Estimated by a model fitted to DFT

Formula  Symmetry  Case  Method  Result
3C-silicon carbide  F-43m  nearest-neighbor Vac(Si)–Fe(i) pair  surrogate HSE06  pairing energy (Vac(Si)^-1 + Fe(i)^0 → (Vac(Si)–Fe(i))^-1, isolated defects minus complex) 3.32 eV
wurtzite aluminum nitride  -  nearest-neighbor Ca(Al)–Li(i) pair  ML-HSE06  pairing energy (Ca(Al)^0 + Li(i)^+1 → (Ca(Al)–Li(i))^+1, isolated defects minus complex) 0.46 eV
zincblende gallium(III) arsenide  F-43m  nearest-neighbor Cu(Ga)–Li(Ga) pair  ML-estimated HSE06  pairing energy (neutral defects, isolated defects minus complex) 0.44 eV
quartz (silicon dioxide)  P3_221  nearest-neighbor K(i)–O(i) pair  ML-predicted HSE06  pairing energy (Fermi level at the valence band maximum, isolated defects minus complex) -0.76 eV
B1 magnesia  -  nearest-neighbor C(i)–Cu(i) pair  ML-estimated HSE06  pairing energy (C(i)^+1 + Cu(i)^+1 → (C(i)–Cu(i))^+2, isolated defects minus complex) 0.2 eV
diamond cubic silicon  -  nearest-neighbor Pt(Si)–Cl(i) pair  ML-estimated HSE06  pairing energy (Fermi level at the conduction band minimum, isolated defects minus complex) 1.37 eV
alpha-Al2O3  R-3c  Hf on Al's site next to interstitial Co  ML-predicted HSE06  pairing energy (Hf(Al)^-1 + Co(i)^-1 → (Hf(Al)–Co(i))^-2, isolated defects minus complex) 1.53 eV
rutile GeO2  P42/mnm  Cl on O's site next to In on Ge's site  ML-predicted HSE06  pairing energy (Fermi level at the conduction band minimum, isolated defects minus complex) 0.56 eV
wurtzite gallium(III) nitride  P6_3mc  nearest-neighbor F(N)–Sb(Ga) pair  estimated HSE06  pairing energy (F(N)^+2 + Sb(Ga)^+2 → (F(N)–Sb(Ga))^+4, isolated defects minus complex) -2.12 eV
monoclinic HfO2  P21/c  N on O's site next to a vacancy of Hf  surrogate HSE06  pairing energy (N(O)^+3 + Vac(Hf)^0 → (N(O)–Vac(Hf))^+3, isolated defects minus complex) 5.97 eV
zincblende Si0.5Ge0.5  -  nearest-neighbor C(Si)–Na(i) pair, chemically ordered alloy  estimated HSE06  pairing energy (C(Si)^0 + Na(i)^+1 + 2 e⁻ → (C(Si)–Na(i))^-1, isolated defects minus complex) 0.03 eV
InGaZnO4  P2/m  Sn on Ga's site next to Ti on Ga's site, an ordered alloy  ML-predicted HSE06  pairing energy (Fermi level at the conduction band minimum, isolated defects minus complex) -0.29 eV
HfZrO4  Pc  F on O's site next to interstitial Co, an ordered alloy  ML-predicted HSE06  pairing energy (F(O)^-1 + Co(i)^-1 → (F(O)–Co(i))^-2, isolated defects minus complex) 0.77 eV
monoclinic zirconium dioxide  -  nearest-neighbor Cu(Zr)–F(O) pair  ML-HSE06  pairing energy (neutral defects, isolated defects minus complex) 4.82 eV
zinc-blende ZnSe  F-43m  Sr on Zn's site next to interstitial Cu  surrogate HSE06  pairing energy (Fermi level in the middle of the gap, isolated defects minus complex) 0.2 eV
hexagonal lanthana  P-3m1  nearest-neighbor Na(i)–O(i) pair  estimated HSE06  pairing energy (Na(i)^+1 + O(i)^0 → (Na(i)–O(i))^+1, isolated defects minus complex) 0.11 eV
2H-molybdenum disulphide  P6_3/mmc  nearest-neighbor Cu(Mo)–Sn(Mo) pair  ML-estimated HSE06  pairing energy (Cu(Mo)^0 + Sn(Mo)^0 → (Cu(Mo)–Sn(Mo))^0, isolated defects minus complex) 0.34 eV
monoclinic gallium(III) oxide  -  nearest-neighbor C(O)–Sc(Ga) pair  estimated HSE06  pairing energy (neutral defects, isolated defects minus complex) -0.63 eV
wurtzite ZnO  P63mc  Cu on Zn's site next to P on Zn's site  estimated HSE06  pairing energy (Cu(Zn)^0 + P(Zn)^+3 → (Cu(Zn)–P(Zn))^+3, isolated defects minus complex) 0.28 eV
cubic cadmium telluride  -  nearest-neighbor Sr(Cd)–Cu(i) pair  surrogate HSE06  pairing energy (Fermi level at the conduction band minimum, isolated defects minus complex) 0.11 eV
anatase titania  I4_1/amd  nearest-neighbor Mg(Ti)–Te(O) pair  surrogate HSE06  pairing energy (Mg(Ti)^-2 + Te(O)^+4 → (Mg(Ti)–Te(O))^+2, isolated defects minus complex) 1.65 eV
tetragonal STO  -  nearest-neighbor Al(Sr)–Mn(Ti) pair  ML-predicted HSE06  pairing energy (Fermi level at the host's own trapped hole's level, isolated defects minus complex) 0.2 eV